Crystal	Space group	Theory	Plasma frequency [eV]
CaTh₃P₃	Pm3̄m	ML-r²SCAN	4.0
Y2Si6In	P-3m1	ML-r²SCAN	4.2
Sc8Nb4ZnCu3Au3	C2/m	ML-r²SCAN	2.5
ZnRh₈	I4/mmm	ML-r²SCAN	4.6
WGa5Se2	C2/m	ML-r²SCAN	2.4
MgZr₂Pd₂	P4/mbm	ML-r²SCAN	3.3
BiNi4CdS8	R3m	ML-r2SCAN+rVV10	1.6
Y₁₂AlNiC₈	Imm2	ML-r²SCAN	1.4